ML estimates for real and hypothetical materials

Compound, Symmetry, Case, Theory, Remark, Result
Ra2LaSbO6, C2/m, -, ML-r2SCAN+SOC, -, conduction-band spin splitting 0.0 meV
SrFe₁₂Sn₃P₂, No. 216, -, ML-r²SCAN, -, imaginary dielectric function ε2 (interband only) at 0.75 eV 50.5
Ca2MgMn3WO10, P1, at 300 K, ML-r2SCAN+U, -, heat-capacity-weighted anharmonic linewidth (% of frequency) 2.83
Nb₂Zn₈Cu₅, No. 20, -, ML-r²SCAN, -, Young's modulus of elasticity 152 GPa
Fr3La5Ir2Se6O30, P-3m1, -, ML-r2SCAN shifted to the HSE06 gap+SOC, -, predicted energy difference ΔE (absorption onset minus band gap) 0.171 eV
Cr4SiSe4Te4, F-43m, -, ML-r2SCAN+U and PBEsol+U, -, refr. index 3.67
Mg₂VO₆, No. 12, -, ML-r²SCAN, -, predicted minimum direct energy gap 1.79 eV
Ca₂Mg₃GaGe₄, No. 115, -, ML-r²SCAN, -, energy of the lowest-lying plasmon 13.7 eV
NaMnRhW, No. 160, -, ML-r²SCAN, -, color coordinate L* 75.7
platinum manganese (MnPt), No. 187, -, ML-r²SCAN, -, magnitude of the spin polarization at the Fermi level 0.2 %
NiSr₄Se₅, No. 139, -, ML-r2SCAN+rVV10, -, highest phonon frequency ω_max 228 1/cm
TlCrPtS4, Imma, -, ML-r2SCAN shifted to the HSE06 gap, -, index of refraction for c-polarized light (589 nm) 3.87
MgZrN₂, No. 166, "Si_{N} center, under the most favorable growth conditions for the defect", ML-r2SCAN with HSE06 band edges, further charges may be stable, formation energy in the +1 charge state with the Fermi level at the valence band maximum 4.20 eV
PdAu4Zn, C2/m, -, ML-r²SCAN, -, small-sphere absorption in water over the 400–700 nm range 25.1 μm²/μm³
zinc selenide (ZnSe), No. 216, Fe_{Zn} center, ML-HSE06, further charges may be stable, (0/−) level's depth below the conduction band minimum 0.01 eV
MgAgSF, No. 129, -, ML-r²SCAN, -, m*_pol (electron) 0.47 m_0
YCr(AcO3)2, R-3, -, ML-r2SCAN+U, -, F_vib including zero-point energy at 200 K 40.8 meV atom⁻¹
ZrMnCo₂Ir₂Al₂, No. 115, -, ML-r²SCAN, -, average speed of sound 3.37 km/s
sodium orthovanadate (Na₃VO₄), No. 121, 300 K, ML-r2SCAN+rVV10, -, lattice thermal diffusivity 2.44 mm²/s
TbY₃Hf₄Ir₄, No. 148, -, ML-r²SCAN, -, small-sphere absorption in water over the 400–700 nm range 13.9 μm²/μm³
BiCoTeO₆, No. 163, -, ML-r2SCAN+U, -, electron effective mass along [001] 1.38 m_0
KCa(NH₂)₃, No. 14, -, ML-r2SCAN shifted to the HSE06 gap, -, direct-transition absorption onset at α = 10 × 10⁴ cm⁻¹ 5.45 eV
V₃Pt₅, No. 65, -, ML-r²SCAN, -, current spin polarization -2 %
81.8La₂O₃·18.2MgO glass, -, -, ML-r2SCAN+rVV10, a learned potential made the glass, mean number of nearest neighbours around a cation 6.08
AgCdAsO₄, No. 82, -, ML-HSE06, -, predicted band-gap energy (incl. SOC) 2.29 eV
AuZn on AlGaN2(000-1), -, -, ML-r2SCAN with HSE06 band edges, this method failed a lab check, p-type barrier height 1.62 eV
Zr₅Co₃, No. 193, -, ML-r²SCAN, -, D(EF) 0.88 per eV per atom
Sn₄H₈CuN₄O₈, No. 15, -, ML-r2SCAN+rVV10, -, maximum local spin magnetic moment μ_spin within a sphere 0.70 μ_B
Se15H22O3, P1, -, ML-r2SCAN+rVV10, -, bulk modulus B 12 GPa
TiGeBi₂, No. 72, -, ML-r2SCAN+rVV10, -, stiffness matrix element C66 31.7 GPa
TaMnSn, No. 107, -, ML-r²SCAN, -, bulk modulus B 129 GPa
NbON, C2/m, -, ML-r²SCAN, -, electron-polaron binding energy Eb 149 meV